formula, symmetry, case, method, remark, result
"crystalline MoNb/Al2O3, with 4.5 interfacial O atoms per nm²", -, -, ML-r2SCAN, a learned potential made the glass, unrelaxed work of separation 2.03 J/m²
hexagonal CuBa4AsS3, P63/mmc, "neutral sulfur vacancy, S-rich conditions", ML-r2SCAN, -, formation energy 5.11 eV
Lu3Si/ZrO2, -, -, ML-r2SCAN, a learned potential made the glass, unrelaxed work of separation 4.55 J/m²
orthorhombic InTeI, Pmn21, -, ML-r²SCAN+rVV10, -, shear modulus 8.3 GPa
a-Ta0.77Zr0.18La0.05O2.36, -, -, ML-r²SCAN+rVV10, a learned potential made the glass, formation energy -3.17 eV/atom
monoclinic HgFeBe2Mg2Se6, Cc, -, ML-r²SCAN+rVV10, -, static dielectric constant 9.9
ZnO(0001) with a CaSn3 overlayer, -, -, ML-r²SCAN with HSE06 band edges, this method failed a lab check, electron barrier -0.09 eV
interface between Al(001) and polar orthorhombic hafnia-structured ZrO2(210), -, -, ML-r²SCAN+rVV10 with HSE06 band edges, -, electron barrier 1.34 eV
ZrRuRh2, Pnnm, -, ML-r2SCAN, -, plasma frequency 5.39 eV
InAs–GaAsP (18.75% P) heterointerface grown on InP(001), -, -, ML-HSE06 with spin–orbit coupling, this method failed a lab check, electron barrier from the first layer into the second 0.46 eV
monolayer SnSe in contact with Au(100), -, -, ML-r²SCAN+rVV10 with HSE06 band edges, this method failed a lab check, electron barrier 0.85 eV
tetragonal MnFe7Sb2 (manganese iron antimonide), I4/mmm, -, "ML-r²SCAN, quasi-harmonic to first order", -, mean linear thermal expansion at 300 K by r2SCAN 14.2 10⁻⁶/K
I-42d ZnSnSb2(101)/Fddd SrN6(001) interface, -, -, ML-r²SCAN+rVV10, this method failed a lab check, work of separation 0.38 J/m²
monoclinic HgCd5O6 (mercury cadmium oxide), C2/m, "neutral cadmium vacancy, Cd-rich conditions", ML-r2SCAN, -, formation energy 4.11 eV
monoclinic AlInCd4Ca10Tl2Se16, Pm, "neutral cadmium vacancy, Cd-rich conditions", ML-r2SCAN, -, formation energy 0.63 eV
amorphous W61Si16Zr10Ti13, -, -, ML-r2SCAN, a learned potential made the glass, density 13.40 g/cm³